Learned estimates of DFT results for materials that may not exist:

Compound	Method	Remark	Work of adhesion Wad for rigid separation [J/m^2]
Lu3Zr on amorphous Al2O3	ML-r²SCAN	a learned potential made the glass	4.23
Rh3Y on amorphous SiO2	ML-r²SCAN	a learned potential made the glass	1.60
crystalline IrW on amorphous ZrO2	ML-r²SCAN	a learned potential made the glass	3.13
SiPt on an Al2O3 substrate	ML-r²SCAN	a learned potential made the glass	1.56